# Predictions of a model fitted to DFT for real and hypothetical materials

With ML-r2SCAN with HSE06 band edges, we obtain for Be on O-terminated diamond (111) (remark: this method failed a lab check) a Schottky barrier height for electrons of 2.5 eV. With ML-r2SCAN, we obtain for HfGa3 on H-terminated diamond(001) an interface energy of 1.4 J/m². Calculations on RhSbSe4 (C2/m) with ML-r2SCAN+rVV10 (remark: without LO-TO splitting) yield a top zone-centre optical mode of 257 cm^-1. With ML-r2SCAN+rVV10, we obtain for a-NaTiOx (Na:Ti = 52:48) (remark: a learned potential made the glass) a formation energy relative to the pure elements of -2.8 eV atom⁻¹. Calculations on amorphous Al45Zn35B20 oxide with ML-r2SCAN+rVV10 (remark: a learned potential made the glass) yield a formation energy relative to the pure elements of -2.6 eV atom⁻¹. Calculations on I-42d CuGaS2(101) on P63mc AlN(10-10) with ML-r2SCAN+rVV10 (remark: this method failed a lab check) yield a work of separation of 1.2 J/m². Calculations on amorphous Hf74Se15P11 oxide with ML-r2SCAN with HSE06's shift (remark: a learned potential made the glass; this method failed a lab check) yield a predicted Tauc gap energy E_T of 4.9 eV. With ML-r2SCAN+rVV10 with HSE06 band edges, we obtain for the ZrN (100)/1L phosphorene junction (remark: this method failed a lab check) a Schottky barrier height for electrons of 0.1 eV. Calculations on Cs3RbH16C4N12 (Pnma) with ML-r2SCAN and r2SCAN+rVV10 yield an ε_∞ of 2.6. Calculations on ordered Ba0.5Ca0.5LaOF3 (P4mm) with ML-HSE06 yield a predicted band gap E_g of 5.8 eV. Calculations on a (10-12) slab of Pd2GaSe (P6_3/mmc) with ML-RPBE yield a DFT (RPBE) adsorption energy for O* of 1.1 eV. With ML-r2SCAN, we obtain for PbRh4Nb6S4 (P-3) a ΔE_f of -0.7 eV atom⁻¹. With ML-r2SCAN, we obtain for CuNa2Si4O10 (Aem2) a κ_L (avg., isotopically pure, 300 K, r2SCAN-BTE) of 1.9 W/(m·K). Calculations on Dy on 6H-SiC (000-1) with ML-r2SCAN yield an interface energy of 0.8 J/m². With ML-r2SCAN, we obtain for a (11-20) slab of Y6TeO12 (R-3) a surface formation energy of 1.3 J/m². Calculations on a (20-21) slab of CaNb2O6 (calcium metaniobate) (P-3) with ML-r2SCAN+U yield a valence band maximum below the vacuum level of 7.6 eV.